amorphous As–Sb–Te (21 at.% As, 51 at.% Sb and 28 at.% Te)
functional: ML-r2SCAN with HSE06's shift
remark: a learned potential made the glass; this method failed a lab check
estimated Tauc band gap: 0.33 eV

amorphous La61Y25Al14 oxide
functional: ML-r2SCAN with HSE06's shift
remark: a learned potential made the glass; this method failed a lab check
estimated Tauc band gap: 5.17 eV

amorphous GaInWOx (Ga:In:W = 65:22:13)
functional: ML-r2SCAN with HSE06's shift
remark: a learned potential made the glass; this method failed a lab check
estimated Tauc band gap: 3.74 eV

amorphous silicon potassium oxide (K/(Si+K) = 0.04)
functional: ML-r2SCAN with HSE06's shift
remark: a learned potential made the glass; this method failed a lab check
estimated Tauc band gap: 7.81 eV

amorphous tin niobium oxide (Nb/(Sn+Nb) = 0.2)
functional: ML-r2SCAN with HSE06's shift
remark: a learned potential made the glass; this method failed a lab check
estimated Tauc band gap: 3.09 eV

amorphous Nb–Te–Se (5 at.% Nb, 20 at.% Te and 75 at.% Se)
functional: ML-r2SCAN with HSE06's shift
remark: a learned potential made the glass; this method failed a lab check
estimated Tauc band gap: 0.99 eV

amorphous Ge–Se–S (4 at.% Ge, 82 at.% Se and 14 at.% S)
functional: ML-r2SCAN with HSE06's shift
remark: a learned potential made the glass; this method failed a lab check
estimated Tauc band gap: 1.58 eV

amorphous SnAlZrGaOx (Sn:Al:Zr:Ga = 50:35:9:6)
functional: ML-r2SCAN with HSE06's shift
remark: a learned potential made the glass; this method failed a lab check
estimated Tauc band gap: 3.26 eV

amorphous Sn77P19Ge4 oxide
functional: ML-r2SCAN with HSE06's shift
remark: a learned potential made the glass; this method failed a lab check
estimated Tauc band gap: 2.78 eV

amorphous Ge-O-N (N/(N+O) = 0.5)
functional: ML-r2SCAN with HSE06's shift
remark: a learned potential made the glass; this method failed a lab check
estimated Tauc band gap: 3.24 eV

amorphous TiLaLuOx (Ti:La:Lu = 65:31:4)
functional: ML-r2SCAN with HSE06's shift
remark: a learned potential made the glass; this method failed a lab check
estimated Tauc band gap: 4.32 eV

amorphous yttrium tungsten germanium oxide (W/(Y+W+Ge) = 0.12, Ge/(Y+W+Ge) = 0.08)
functional: ML-r2SCAN with HSE06's shift
remark: a learned potential made the glass; this method failed a lab check
estimated Tauc band gap: 4.47 eV